# Machine-learning estimates for known or invented materials (not calculations)

rhombohedral RbTbSe₂(0001) on top of tetragonal zirconia(100), fit 2 | ML-r2SCAN+rVV10 with HSE06 band edges (remark: 4f levels left out) | VBM of RbTbSe₂ relative to ZrO₂: 4.19 eV
tetragonal manganese(II) fluoride (100) on top of half-Heusler LiAlGe(110) | ML-r2SCAN+rVV10 with HSE06 band edges | VBM of MnF₂ relative to LiAlGe: -3.19 eV
cubic zirconium oxysulfide (100) on top of cubic silicon(111) | ML-r2SCAN+rVV10 with HSE06 band edges | VBM of ZrOS relative to Si: -2.13 eV
rock-salt lithium fluoride (100) on top of trigonal silica(101̄0) | ML-r2SCAN+rVV10 with HSE06 band edges | VBM of LiF relative to SiO₂: -1.49 eV
trigonal titanium disulfide (0001) on top of tetragonal thulium oxyiodide (001) | ML-r2SCAN+rVV10 with HSE06 band edges (remark: 4f levels left out) | VBM of TiS₂ relative to TmOI: 0.54 eV
P21/c La2SiO5(100) on Fm-3m RbBr(100) | ML-r2SCAN+rVV10 with HSE06 band edges | VBM of La₂SiO₅ relative to RbBr: 0.23 eV
tetragonal Cu₂HgGeS₄(110) on top of orthorhombic silver sulfate (011) | ML-r2SCAN+rVV10 with HSE06 band edges | VBM of Cu₂HgGeS₄ relative to Ag₂SO₄: 1.08 eV
hexagonal molybdenum diselenide (0001) on top of orthorhombic potassium niobate (010) | ML-r2SCAN+rVV10 with HSE06 band edges | VBM of MoSe₂ relative to KNbO₃: 2.28 eV
hexagonal aluminum nitride (112̄0) on top of rhombohedral bismuth telluride (0001) | ML-r2SCAN+rVV10 with HSE06 band edges | VBM of AlN relative to Bi₂Te₃: -1.08 eV
Fm-3m SrF2(110) on Fm-3m BaF2(111) | ML-r2SCAN+rVV10 with HSE06 band edges | VBM of SrF₂ relative to BaF₂: -0.13 eV
cubic lithium bromide (100) on top of trigonal hafnium disulfide (0001) | ML-r2SCAN+rVV10 with HSE06 band edges | VBM of LiBr relative to HfS₂: -0.17 eV
cubic ceria(111) on top of titanium dioxide (110) [P4₂/mnm] | ML-r2SCAN+rVV10 with HSE06 band edges | VBM of CeO₂ relative to TiO₂: -0.18 eV
Fm-3m RbF(100) on R-3 CaSnO3(10-14) | ML-r2SCAN+rVV10 with HSE06 band edges | VBM of RbF relative to CaSnO₃: -1.64 eV
antifluorite potassium sulfide (111) on top of orthorhombic barium chloride (001) | ML-r2SCAN+rVV10 with HSE06 band edges | VBM of K₂S relative to BaCl₂: 2.24 eV
tetragonal K₂MgH₄(001) on top of pyroxene-type BiGaO₃(001), fit 3 | ML-r2SCAN+rVV10 with HSE06 band edges | VBM of K₂MgH₄ relative to BiGaO₃: 1.15 eV
orthorhombic calcium scandate (001) on top of trigonal silica(101̄1), fit 2 | ML-r2SCAN+rVV10 with HSE06 band edges | VBM of CaSc₂O₄ relative to SiO₂: 1.48 eV